A fitted model's guesses (not first-principles results):

According to ML-r2SCAN with HSE06 band edges, a N atom occupying an O lattice site in Sr2BiV3O11 [P-1] (growth conditions giving the lowest defect formation energy) (remark: further charges may be stable) has a defect formation energy at the valence band maximum (q = +1) of 1.69 eV.
At the ML-r2SCAN+rVV10 with HSE06 band edges level, interstitial S in Mn3TeS2 [Ibam] (growth conditions giving the lowest defect formation energy) (remark: further charges may be stable) shows a defect formation energy at the valence band maximum (q = +1) of 1.25 eV.
At the ML-r2SCAN with HSE06 band edges level, a F atom occupying a Se lattice site in Cu3POSe3 [Cm] (growth conditions giving the lowest defect formation energy) (remark: further charges may be stable) shows a defect formation energy at the valence band maximum (q = +1) of 0.98 eV.
According to ML-r2SCAN with HSE06 band edges, interstitial O in Ni2SiO4 [Pnma] (in the growth that favours it most) (remark: further charges may be stable) has a defect formation energy at the valence band maximum (q = +1) of 2.34 eV.
According to ML-r2SCAN with HSE06 band edges, a Li atom occupying a Cd lattice site in Cd2As2O7 [C2/m] (growth conditions giving the lowest defect formation energy) (remark: further charges may be stable) has a defect formation energy at the valence band maximum (q = +1) of 1.78 eV.
According to ML-r2SCAN with HSE06 band edges, an interstitial H atom in CuGa3As2Se2 [P-4m2] (growth conditions giving the lowest defect formation energy) (remark: further charges may be stable) has a defect formation energy at the valence band maximum (q = +1) of 1.33 eV.
At the ML-r2SCAN+rVV10 with HSE06 band edges level, Sr on Ag's site in Ag2GeTe2S [Cmc21] (in the growth that favours it most) (remark: further charges may be stable) shows a defect formation energy at the valence band maximum (q = +1) of 1.10 eV.
According to ML-r2SCAN with HSE06 band edges, a C atom occupying an O lattice site in NaBaP3O9 [P2_12_12_1] (growth conditions giving the lowest defect formation energy) (remark: further charges may be stable) has a defect formation energy at the valence band maximum (q = +1) of 1.32 eV.
At the ML-r2SCAN+rVV10 with HSE06 band edges level, an Ag atom occupying a S lattice site in Mo2Se3S [P3m1] (growth conditions giving the lowest defect formation energy) (remark: further charges may be stable) shows a defect formation energy at the valence band maximum (q = +1) of 1.67 eV.
According to ML-r2SCAN with HSE06 band edges, W on Ta's site in La2TaAsO8 [P-1] (in the growth that favours it most) (remark: further charges may be stable) has a defect formation energy at the valence band maximum (q = +1) of -2.54 eV.
At the ML-r2SCAN+rVV10 with HSE06 band edges level, a Ge atom occupying an As lattice site in SbAsO3 [P2_1/c] (growth conditions giving the lowest defect formation energy) (remark: further charges may be stable) shows a defect formation energy at the valence band maximum (q = +1) of 0.60 eV.
According to ML-r2SCAN with HSE06 band edges, Zr on Y's site in Y3TaNbAl3O13 [P21/m] (in the growth that favours it most) (remark: further charges may be stable) has a defect formation energy at the valence band maximum (q = +1) of -0.29 eV.
At the ML-r2SCAN+rVV10 with HSE06 band edges level, In on Mn's site in CsYMnTe3 [Cmcm] (in the growth that favours it most) (remark: further charges may be stable) shows a defect formation energy at the valence band maximum (q = +1) of -0.33 eV.
At the ML-r2SCAN+rVV10 with HSE06 band edges level, a Mn atom occupying a Cu lattice site in AgCuZnSnTe4 [I-4] (growth conditions giving the lowest defect formation energy) (remark: further charges may be stable) shows a defect formation energy at the valence band maximum (q = +1) of 0.06 eV.
According to ML-r2SCAN with HSE06 band edges, a Co atom occupying a Zr lattice site in MgZrN2 [I4_1/amd] (growth conditions giving the lowest defect formation energy) (remark: further charges may be stable) has a defect formation energy at the valence band maximum (q = +1) of 2.98 eV.
According to ML-r2SCAN with HSE06 band edges, interstitial Ga in CaGa2Se4 [Fddd] (growth conditions giving the lowest defect formation energy) (remark: further charges may be stable) has a defect formation energy at the valence band maximum (q = +1) of 0.09 eV.